Compound; Space group; Functional; Remark; Result
NaYSi; P63/mmc; ML-DFT-PBEsol; -; estimated band-gap energy 0.00 eV
amorphous SiO2/HfO2 with an oxide layer of 50% Lu and 50% Po; -; ML-DFT (r2SCAN); "a learned potential made the glass; this method failed a lab check; the HfO2 is largely crystalline"; ΔVT -0.696 V